Machine-learning estimates, not calculations

Calculations on a missing As atom next to an extra, interstitial Co atom in zinc-blende AlAs with surrogate HSE06 (remark: shallow levels aren't counted) yield a location of ε(0/-1) above the valence band edge of 1.88 eV.
With ML-estimated HSE06, we obtain for an Y_Ga substitution beside Se substituting for O in beta-Ga2O3 a binding energy with the Fermi level at the conduction band's bottom of -0.26 eV.
Calculations on a complex of substitutional Cd on the In sublattice and a Sn atom occupying a Ga site in InGaZnO4 (P2/m) (an ordered alloy) with estimated HSE06 (remark: shallow levels aren't counted) yield a transition level above valence band (+1/0) of 0.27 eV.
Calculations on the Fe_La-Ta_La pair in A-La2O3 with surrogate HSE06 yield a charge-neutral pair binding energy of 2.28 eV.
Calculations on an O vacancy next to an extra, interstitial Co atom in monoclinic HfO2 with ML-HSE06 yield a binding energy of the 0 complex of 0.98 eV.
With ML-estimated HSE06, we obtain for the Fe_Sc-Li_Sc complex in bixbyite Sc2O3 a pair binding energy (Fe_Sc(0) + Li_Sc(-2) → Fe_Sc–Li_Sc(-2)) of 0.2 eV.
Calculations on a complex of Se at a Ge site and a Cu interstitial in zinc-blende SiGe (an ordered alloy) with estimated HSE06 (remark: shallow levels aren't counted) yield a thermodynamic +3/+1 level above the valence band of 0.08 eV.
Calculations on a silicon atom occupying a carbon site next to a Fe_i interstitial in 4H-SiC with ML-HSE06 yield a binding energy (positive if they attract) (Si_C(+1) + Fe_i(+2) → Si_C–Fe_i(+3)) of 0.96 eV.
Calculations on the Si_O-N_i complex in monoclinic ZrO2 (P21/c) with ML-HSE06 yield an energy released by the reaction Si_O(+4) + N_i(-1) → Si_O–N_i(+3) of 3.21 eV.
Calculations on the Hf_Al-Ta_Al pair in theta-Al2O3 with estimated HSE06 (remark: shallow levels aren't counted) yield an energy of the +1/0 transition above the valence band top of 5.17 eV.
With estimated HSE06, we obtain for a complex of the C-on-Si substitution and the Fe interstitial at nearest-neighbour separation in alpha-quartz SiO2 (P3221) a binding energy (positive if they attract) (C_Si(0) + Fe_i(-1) → C_Si–Fe_i(-1)) of 1.97 eV.
Calculations on C on O's site next to La on Mg's site in MgO (Fm-3m) with estimated HSE06 yield a binding energy (positive if they attract) (between neutral defects) of 3.94 eV.
With estimated HSE06, we obtain for a complex of carbon in place of one boron atom and a Co_i interstitial in bulk hexagonal BN a binding energy (positive if they attract) (between neutral defects) of 1.74 eV.
Calculations on hafnium migration by the interstitial mechanism in SnO2 (P42/mnm) (rutile, charge +3) with estimated r2SCAN yield a migration barrier of 1.31 eV.
With estimated HSE06, we obtain for a complex of manganese at a gallium site and rhenium in place of one gallium atom in wurtzite GaN a binding energy (positive if they attract) (Mn_Ga(+1) + Re_Ga(+2) → Mn_Ga–Re_Ga(+3)) of -0.07 eV.
With surrogate HSE06, we obtain for B on Zn's site next to interstitial Li in zinc-blende ZnS an association energy for B_Zn(-1) + Li_i(+1) → B_Zn–Li_i(0) of 1.27 eV.
Calculations on an interstitial C atom and the In monovacancy side by side in ZB InP with surrogate HSE06 (remark: shallow levels aren't counted) yield a +1/0 level, VBM-referenced of 0.5 eV.
With ML-estimated r2SCAN, we obtain for Cd on the C site paired with a C vacancy in TiC (Fm-3m) (rock-salt) a migration barrier of 4.7 eV.
With estimated HSE06, we obtain for a complex of the W_Ga substitutional defect and the Ti-on-Ga substitution at nearest-neighbour separation in zinc-blende GaAs (remark: shallow levels aren't counted) a E_C − ε(+1/0) of 0.46 eV.
With estimated HSE06, we obtain for P on Si's site next to Zr on Si's site in Si2N2O (Cmc21) (remark: shallow levels aren't counted) a E(+1/-1) − E_VBM of 4.35 eV.
With surrogate HSE06, we obtain for a nearest-neighbor pair of interstitial fluorine and indium in place of one beryllium atom in wurtzite BeO (P63mc) a binding energy for In_Be(+1) + F_i(+1) → In_Be–F_i(+2) of -0.58 eV.
With estimated HSE06, we obtain for Cd on Si's site next to Zr on Si's site in beta-Si3N4 (P63/m) an association energy for Cd_Si(0) + Zr_Si(0) → Cd_Si–Zr_Si(0) of 0.36 eV.
Calculations on a single C atom replacing As and the Li_B substitutional defect side by side in cubic BAs (F-43m) with ML-predicted HSE06 (remark: shallow levels aren't counted) yield an energy of the 0/-1 transition above the valence band top of 0.33 eV.
With ML-r2SCAN, we obtain for the +2 state of Mn_int in germanium an energy barrier for diffusion (excluding formation) of 0.44 eV.
Calculations on vacancy-mediated In_Si (V_Si partner) [-2] in silicon with ML-r2SCAN yield a hopping barrier for long-range diffusion of 1.93 eV.
With surrogate HSE06, we obtain for Mn on the Zn sublattice as a nearest neighbour of interstitial Cr in ZnTe (F-43m) (remark: shallow levels aren't counted) an energy of the +2/+1 transition above the valence band top of 0.09 eV.
Calculations on interstitial Ru atoms, q = +2 in garnet Y3Al5O12 with ML-r2SCAN yield a migration barrier of 1.3 eV.
With estimated HSE06, we obtain for Fe at a site normally held by Zr and a single K interstitial side by side in Hf0.5Zr0.5O2 in hafnia's polar orthorhombic form, with Hf and Zr in alternate (001) planes a E_B (neutral) of 4.85 eV.
Calculations on a nearest-neighbor pair of a W_Al substitution and a Na_Al substitution in 2H-AlN with ML-predicted HSE06 (remark: shallow levels aren't counted) yield a depth of the +2/+1 level below the CBM of 4.89 eV.
With estimated HSE06, we obtain for a Mn_i interstitial beside manganese on the germanium site in alpha-quartz GeO2 (P3121) (remark: shallow levels aren't counted) an energy of the 0/-1 transition above the valence band top of 5.35 eV.
Calculations on As migration by the vacancy mechanism in In2O3 (Ia-3) (bixbyite, on In's site, paired with a vacancy of In, charge -3) with ML-predicted HSE06 yield a hopping barrier for long-range diffusion of 2.37 eV.
With ML-predicted HSE06, we obtain for Hf on the Zr sublattice paired with the K_i defect at nearest-neighbour distance in ZrSiO4 (I41/amd) a fixed-charge binding energy (q = 0) of 0.68 eV.